A fitted model's guesses for known or invented materials (not calculations)

With ML-r²SCAN+rVV10 with HSE06 band edges, we obtain for the NaI(110)/AlInAs<sub>2</sub>(100) [zincblende (110)] heterojunction, fit 2 a valence band offset (NaI relative to AlInAs<sub>2</sub>) of -1.93 eV. Calculations on R-3m NaYS2(10-14) on P21/c As2Se3(010) with ML-r²SCAN+rVV10 with HSE06 band edges yield a valence band offset (NaYS<sub>2</sub> relative to As<sub>2</sub>Se<sub>3</sub>) of -0.29 eV. Calculations on the NaBr(100)/CuGaS<sub>2</sub>(101) heterojunction with ML-r²SCAN+rVV10 with HSE06 band edges yield a valence band offset (NaBr relative to CuGaS<sub>2</sub>) of -1.99 eV. With ML-r²SCAN+rVV10 with HSE06 band edges, we obtain for the GeAsSe(001)/CaPtO<sub>3</sub>(110) heterojunction a valence band offset (GeAsSe relative to CaPtO<sub>3</sub>) of -0.25 eV. Calculations on the BaF<sub>2</sub>(111)/TlErS<sub>2</sub>(0001) heterojunction with ML-r²SCAN+rVV10 with HSE06 band edges (remark: 4f levels left out) yield a valence band offset (BaF<sub>2</sub> relative to TlErS<sub>2</sub>) of -5.03 eV. With ML-r²SCAN+rVV10 with HSE06 band edges, we obtain for the Sr<sub>2</sub>GeSe<sub>4</sub>(010)/trigonal SiO<sub>2</sub>(10-10) heterojunction a valence band offset (Sr<sub>2</sub>GeSe<sub>4</sub> relative to SiO<sub>2</sub>) of 2.94 eV. Calculations on the PrAlO<sub>3</sub>(01-12)/RuAl<sub>2</sub>(001) heterojunction with ML-r²SCAN+rVV10 with HSE06 band edges (remark: 4f levels left out) yield a valence band offset (PrAlO<sub>3</sub> relative to RuAl<sub>2</sub>) of -3.27 eV. With ML-r²SCAN+rVV10 with HSE06 band edges, we obtain for P63/mmc MoS2(0001) on P-3m1 CaMg2Bi2(0001) a valence band offset (MoS<sub>2</sub> relative to CaMg<sub>2</sub>Bi<sub>2</sub>) of -1.67 eV.